Machine-learning estimates, not calculations

NbIr₃(100) [Pm-3m] on top of SrSb₂O₆(10-12) [P-31m] by ML-predicted r²SCAN+rVV10 (remark: this method failed a lab check: work of separation) -> work per unit area to separate the interface into two free surfaces 3 J m⁻²
ZrGe(001) [Pnma] on top of Na(110) [Im-3m] by ML-predicted r²SCAN+rVV10 -> work per unit area to separate the interface into two free surfaces 1 J m⁻²
V₂C(111) [Pbcn] on top of AgInO₂(01-12) [R-3m] by ML-predicted r²SCAN+rVV10 (remark: this method failed a lab check: work of separation) -> work per unit area to separate the interface into two free surfaces 2.9 J m⁻²
W(110)/C49-type TiSi₂(111) interface by ML-predicted r²SCAN+rVV10 (remark: this method has passed no lab check, and failed one on pairs that react) -> reversible work per unit area to separate the interface into two free surfaces 4.3 J m⁻²
P6322 Ni3N(10-11) on P63/mmc Ti(10-10) by ML-predicted r²SCAN+rVV10 -> work per unit area to separate the interface into two free surfaces 5.4 J m⁻²
NbRh₃(100) [Pm-3m] on top of TiB(001) [Pnma] by ML-predicted r²SCAN+rVV10 -> work per unit area to separate the interface into two free surfaces 5.1 J m⁻²
P42/mnm RuO2(100) on P-62m TaN(11-20) by ML-predicted r²SCAN+rVV10 -> work per unit area to separate the interface into two free surfaces 2.1 J m⁻²
Nb₄N₅(001) [I4/m] on top of Au(111) [Fm-3m] by ML-predicted r²SCAN+rVV10 -> work per unit area to separate the interface into two free surfaces 1.7 J m⁻²